formula  functional  remark  n-type SBH [eV]
ZnO(0001)–Nb3Sn interface  ML-r2SCAN with HSE06 band edges  this method failed a lab check  -0.6
β-Ga2O3(001)–ScAu interface  ML-r2SCAN with HSE06 band edges  this method failed a lab check  -0.1